Surrogate-model predictions

Q: What does ML-predicted r²SCAN+rVV10 give for P6/mmm MgB2(10-11) on Pm-3m VIr3(111)?
A: The work of separation is 3.69 J/m².

Q: What does ML-predicted r²SCAN+rVV10 give for Ba(110) on YB6(111) (calcium hexaboride structure) (remark: this method has passed no lab check, and failed one on pairs that react)?
A: The work of separation is 1.33 J/m².

Q: What does ML-predicted r²SCAN+rVV10 give for Pt2Si3 (0001) (P63/mmc)/Ti6O (0001) (P-31c)?
A: The work of separation is 4.24 J/m².

Q: What does ML-predicted r²SCAN+rVV10 give for silver bromide (100) (Fm-3m)/copper(I) chloride (110) (F-43m)?
A: The work of separation is 0.3 J/m².

Task: estimate the ML-predicted r²SCAN+rVV10 result for dimolybdenum boride (101) (I4/mcm)/aluminum niobate (20-1) (C2/m) (remark: this method failed a lab check: work of separation).
Answer: work of separation 1.27 J/m²

Task: estimate the ML-predicted r²SCAN+rVV10 result for ThRh3 (111) (Pm-3m)/lanthanum yttrium oxide (110) (Pnma) (remark: this method failed a lab check: work of separation).
Answer: work of separation 2.04 J/m²

Q: What does ML-predicted r²SCAN+rVV10 give for LaNi2 (100) (Fd-3m)/dicalcium silicate (100) (Pnma) (remark: this method failed a lab check: work of separation)?
A: The work of separation is 1.31 J/m².

Task: estimate the ML-predicted r²SCAN+rVV10 result for Rb2PtC2 (10-10) (P-3m1)/lithium peroxide (0001) (P63/mmc).
Answer: work of separation 1.15 J/m²